Machine-learning estimates, not calculations

- 4H-silicon carbide, complex of carbon-site germanium and silicon-site vanadium: surrogate HSE06 binding energy of the complex (energy cost of separating the pair) for (Ge_C–vanadium_Si) (q = -1) formed from Ge_C (q = 0) + vanadium_Si (q = -1) 0.34 eV
- α-alumina (space group R-3c), complex of oxygen-site gallium and aluminum-site indium (Ga_O–In_Al): ML-HSE06 binding energy of the complex (energy cost of separating the pair) for Fermi level in the middle of the gap 0.53 eV